A fitted model's guesses (not first-principles results):

crystal	symmetry	functional	optical reflectivity R at 650 nm [%]
YSc7GeTe4Se3	R-3m	ML-DFT (r2SCAN)	33.9
LaAgGa5	P4/mmm	ML-DFT (r2SCAN)	70.9